ML-r2SCAN with HSE06's shift gives amorphous Ge6Te76S18 (remark: a learned potential made the glass; this method failed a lab check) an estimated E_Tauc of 0.6 eV.
ML-r2SCAN with HSE06's shift predicts that Si-B-Y-O glass (cation ratio Si:B:Y = 42:41:17) (remark: a learned potential made the glass; this method failed a lab check) has an estimated E_Tauc of 6.8 eV.